Estimated by a model fitted to DFT

Q: What does estimated r2SCAN+rVV10 give for orthorhombic MoGe2(001) with an orthorhombic PtSi(100) overlayer?
A: The work of separation is 3.2 J/m².

Task: estimate the estimated r2SCAN+rVV10 result for orthorhombic CuTe(001) with a cubic NiSi2(110) overlayer.
Answer: work of separation 0.5 J/m²